Properties predicted by machine learning

Calculations on orthorhombic MgSiN₂(010)/tetragonal Ba₂OTe(001) with ML-r2SCAN+rVV10 with HSE06 band edges yield a ΔEc (MgSiN₂ relative to Ba₂OTe) of 1.98 eV.
Calculations on InSe(0001) [P6̄m2]/orthorhombic Zn₂PN₃(100) with ML-r2SCAN+rVV10 with HSE06 band edges yield a ΔEc (InSe relative to Zn₂PN₃) of -3.22 eV.
Calculations on Cmc21 Ge2ON2(110) on R-3m Sb2Te2Se(0001) with ML-r2SCAN+rVV10 with HSE06 band edges yield a ΔEc (Ge₂ON₂ relative to Sb₂Te₂Se) of 2.20 eV.
With ML-r2SCAN+rVV10 with HSE06 band edges, we obtain for cubic MgSe(100)/tetragonal MgF₂(110) a ΔEc (MgSe relative to MgF₂) of -1.40 eV.
Calculations on orthorhombic MgB₇(011)/cubic CaO(100) with ML-r2SCAN+rVV10 with HSE06 band edges yield a ΔEc (MgB₇ relative to CaO) of -0.83 eV.
With ML-r2SCAN+rVV10 with HSE06 band edges, we obtain for P-3m1 Ba3MgNb2O9(0001) on F-43m TaRuSb(110) a ΔEc (Ba₃MgNb₂O₉ relative to TaRuSb) of -0.48 eV.
Calculations on hexagonal BaAl₂O₄(0001)/rhombohedral Al₂O₃(0001) with ML-r2SCAN+rVV10 with HSE06 band edges yield a ΔEc (BaAl₂O₄ relative to Al₂O₃) of -2.38 eV.
With ML-r2SCAN+rVV10 with HSE06 band edges, we obtain for tetragonal BaTiO₃(100)/tetragonal Zn₃P₂(100), lattice match 2 a ΔEc (BaTiO₃ relative to Zn₃P₂) of -0.69 eV.
Calculations on hexagonal CuScO₂(112̄0)/orthorhombic BiGaO₃(100) with ML-r2SCAN+rVV10 with HSE06 band edges yield a ΔEc (CuScO₂ relative to BiGaO₃) of 2.04 eV.
With ML-r2SCAN+rVV10 with HSE06 band edges, we obtain for I-42d ZnGeP2(100) on I4/mcm SrS2(112) a ΔEc (ZnGeP₂ relative to SrS₂) of -0.28 eV.
Calculations on Fm-3m SrF2(110) on P41212 TeO2(100) with ML-r2SCAN+rVV10 with HSE06 band edges yield a ΔEc (SrF₂ relative to TeO₂) of 2.47 eV.
With ML-r2SCAN+rVV10 with HSE06 band edges, we obtain for cubic BaF₂(110)/cubic GaAs(100), lattice match 2 a ΔEc (BaF₂ relative to GaAs) of 1.88 eV.
Calculations on Fd-3m Ge(110) on Cmcm MgTi2O5(110), fit 2 with ML-r2SCAN+rVV10 with HSE06 band edges yield a ΔEc (Ge relative to MgTi₂O₅) of -0.01 eV.
With ML-r2SCAN+rVV10 with HSE06 band edges, we obtain for cubic CdTe(110)/cubic Na₂O(110) a ΔEc (CdTe relative to Na₂O) of -1.06 eV.
Calculations on orthorhombic Cs₂S(001)/monoclinic Ba₂ZnO₃(010), lattice match 2 with ML-r2SCAN+rVV10 with HSE06 band edges yield a ΔEc (Cs₂S relative to Ba₂ZnO₃) of -0.60 eV.
With ML-r2SCAN+rVV10 with HSE06 band edges, we obtain for R-3c Al2O3(01-12) on P21 HfZrO4(001) [ferroelectric hafnia (100)] a ΔEc (Al₂O₃ relative to HfZrO₄) of 2.25 eV.
With ML-r2SCAN+rVV10 with HSE06 band edges, we obtain for P63mc ZnO(10-10) on F-43m BeTe(110) a ΔEc (ZnO relative to BeTe) of -2.00 eV.
Calculations on rhombohedral Al₂O₃(0001)/rhombohedral Al₂O₃(011̄2), lattice match 2 with ML-r2SCAN+rVV10 with HSE06 band edges yield a ΔEc (film relative to the substrate) of -0.28 eV.
Calculations on cubic CaSe(100)/orthorhombic MgB₇(010) with ML-r2SCAN+rVV10 with HSE06 band edges yield a ΔEc (CaSe relative to MgB₇) of -0.43 eV.
With ML-r2SCAN+rVV10 with HSE06 band edges, we obtain for hexagonal ZnO(112̄0)/tetragonal AgYTe₂(100) a ΔEc (ZnO relative to AgYTe₂) of -1.12 eV.
With ML-r2SCAN+rVV10 with HSE06 band edges, we obtain for orthorhombic BiInO₃(010)/cubic SiGe(110) a ΔEc (BiInO₃ relative to SiGe) of 0.47 eV.
Calculations on trigonal CaI₂(0001)/tetragonal CuGaS₂(110) with ML-r2SCAN+rVV10 with HSE06 band edges yield a ΔEc (CaI₂ relative to CuGaS₂) of 1.19 eV.
Calculations on tetragonal InGaSb₂(112) [zincblende (110)]/tetragonal PdS(001) with ML-r2SCAN+rVV10 with HSE06 band edges yield a ΔEc (InGaSb₂ relative to PdS) of 0.20 eV.
With ML-r2SCAN+rVV10 with HSE06 band edges, we obtain for F-43m BN(110) on Cmcm TlI(001) a ΔEc (BN relative to TlI) of 1.83 eV.